ML estimates for known or invented materials

* SnBa5O6 (#12): ML-r2SCAN+rVV10 electron effective mass m* 0.71 m_e
* Hg3Sr2As2 (#154): ML-r2SCAN+rVV10 estimated band-gap energy 0.22 eV
* Ru3CrV4 (#47), neutral ruthenium vacancy defect, Ru-rich limit: ML-r²SCAN formation energy 2.29 eV
* As2Te3(201) on top of BiTaO4(110): ML-r2SCAN+rVV10 (remark: this method failed a lab check) work of interfacial separation 0.30 J/m2
* Tc(10-10) on top of Pt5Se4(001): ML-r2SCAN+rVV10 (remark: this method failed a lab check) work of interfacial separation 2.71 J/m2
* crystalline CrN on a-HfO2: ML-r²SCAN (remark: a learned potential made the glass) unrelaxed Wad 2.07 J/m2
* crystalline Ti3HfC4 on a-ZrO2: ML-r²SCAN (remark: a learned potential made the glass; this method failed a lab check) EWF 4.65 eV
* ZrB12/GaN(000-1) interface: ML-r2SCAN with HSE06 band edges (remark: this method failed a lab check) n-type SBH -0.07 eV
* Y2O3(110) deposited on InGaP2(100) [zincblende (110)]: ML-r2SCAN+rVV10 with HSE06 band edges valence band offset Ev(Y2O3) − Ev(InGaP2) -2.59 eV
* Pd(111) on TiO2-ended SrTiO3(001) (cubic perovskite structure): ML-r2SCAN+rVV10 with HSE06 band edges n-type SBH 0.79 eV
* amorphous S65Al25Mg10 oxynitride with 22% N: an ML model of a learned potential volumetric mass density 3.03 g/cm³
* SiGeH3 (#2), temperature: 300 K: ML-r2SCAN+rVV10 isotope-pure lattice thermal conductivity (LTC) 2.29 W/m-K
* CsNaGdLuO4 (P2/m), (001) surface: ML-r2SCAN+rVV10 ionization energy 1.69 eV
* Ga3Y2Ge2 (#12): ML-r²SCAN G 50 GPa
* glassy 90.1HfO2-9.9Al2O3 (mol%): ML-r2SCAN with HSE06's shift (remark: a learned potential made the glass; this method failed a lab check) estimated optical gap E_opt from Tauc extrapolation 5.55 eV
* Ta2CaBa3O9 (#194), barium vacancy diffusion, ion charge: 2, path: the easiest: ML-HSE06 on a learned potential's paths activation energy for migration 2.39 eV
* Ga3Ni4MnLa2 (#115): ML-r²SCAN compression modulus 103 GPa
* glassy Ga0.62Y0.38O0.766N0.49: ML-r2SCAN+rVV10 (remark: a learned potential made the glass) volumetric mass density 5.25 g/cm³
* NiMg3O4 (#221), strontium at the magnesium position: ML-DD-RSH-CAM (remark: further charges may be stable) E(0/+1) - E_VBM 1.31 eV
* CsNbP2O8 (#12): ML-r²SCAN εs 9.7
* GaAs1−xSbx (x = 0.6875)–GaAs1−xPx (x = 0.25) heterointerface, pseudomorphic on GaAs(110): ML-HSE06 with spin–orbit coupling (remark: this method failed a lab check) conduction band offset Ec(GaAs0.75P0.25) − Ec(GaAs0.3125Sb0.6875) 0.11 eV
* β-Al0.5Ga1.5O3/β-Al1.25In0.25Ga0.5O3 on β-In0.25Ga1.75O3(001): an ML model of a dielectric-dependent hybrid with spin–orbit coupling (remark: this method failed a lab check) valence band offset Ev(β-Al0.5Ga1.5O3) − Ev(β-Al1.25In0.25Ga0.5O3) 0.27 eV
* Ta2O5(110) deposited on HfPdSn(110): ML-r2SCAN+rVV10 with HSE06 band edges valence band offset Ev(Ta2O5) − Ev(HfPdSn) -3.91 eV
* amorphous La64Ti21Nb15 oxide: ML-r2SCAN with HSE06's shift (remark: a learned potential made the glass; this method failed a lab check) estimated optical gap E_opt from Tauc extrapolation 4.63 eV
* MnTa2Se6 (#164), (0001) surface plane: ML-RPBE ΔE_ads(CH3) at the RPBE level 1.31 eV
* NbZn3/AlP(001) interface: ML-r2SCAN with HSE06 band edges (remark: this method failed a lab check) n-type SBH 0.65 eV
* SnCa2 (#194), (11-23) surface plane: ML-r²SCAN specific surface energy 0.73 J/m2
* WMgO4 (#13), iron at the magnesium position: ML-HSE06 (remark: further charges may be stable) E(0/+1) - E_VBM 2.94 eV
* Ge–AlxGa1−xP (x = 0.0625) heterointerface, pseudomorphic on AlP(001): ML-HSE06 with spin–orbit coupling (remark: this method failed a lab check) valence band offset Ev(Ge) − Ev(Al0.0625Ga0.9375P) 1.33 eV
* bilayer VCl3: ML-r2SCAN+rVV10 (remark: this method failed a lab check) interlayer separation energy 0.199 J/m2
* Sn2CdBeAs4 (#82), aluminum at the beryllium position: ML-DD-RSH-CAM (remark: further charges may be stable) E(0/+1) - E_VBM 0.86 eV
* MoGa3N5 (#44): ML-r2SCAN+rVV10 estimated band-gap energy 0.71 eV